# Output of a DFT surrogate for materials that may not exist (not calculations)

* Cd(0001) on YAlO3(010) (orthorhombic perovskite structure): ML-r²SCAN+rVV10 with HSE06 band edges φ_Bn 3.53 eV
* Ge(111)–PdGa5 interface: ML-DFT-r2SCAN interface energy E_int 0.42 J/m^2
* Al2 Mg1 N4 Sn1 (space group I-4): ML-r²SCAN+rVV10 modulus of rigidity (G) 94 GPa
* Ga2SnS (space group P1): ML-DFT-HSE06 predicted bandgap energy 0.70 eV
* Ta (space group Im-3m), dilute Sb solute: ML-DFT-r2SCAN impurity solution energy relative to its pure element -0.46 eV
* Pd(001)/SrO(001): ML-r²SCAN+rVV10 (remark: this method failed a lab check) reversible work per unit area to separate the interface into two free surfaces 1.20 J/m^2
* a-SiO2/(V,Ra)O_x/a-HfO2 (V:Ra = 75:25 in the interlayer): ML-DFT-r2SCAN (remark: a learned potential made the glass; this method failed a lab check; the HfO2 is largely crystalline) V_t shift -0.601 V
* Cu1 Hg1 Sb1 Te3 (space group Cm), (010) slab: ML-r²SCAN+rVV10 surface formation energy 0.38 J/m^2
* Pt1 Si1 Zn2 (space group P21/m): ML-DFT-r2SCAN bulk modulus B_0 129 GPa
* Tl(10-10)/HfSe2 monolayer: ML-r²SCAN+rVV10 with HSE06 band edges (remark: this method failed a lab check) φ_Bn 0.18 eV
* Pt(111) on B-ended W2B(001) (CuAl2 structure): ML-r²SCAN+rVV10 (remark: this method failed a lab check) reversible work per unit area to separate the interface into two free surfaces 4.48 J/m^2
* Pt(111)/Al-terminated Ti2AlC(0001): ML-r²SCAN+rVV10 (remark: this method failed a lab check) reversible work per unit area to separate the interface into two free surfaces 4.85 J/m^2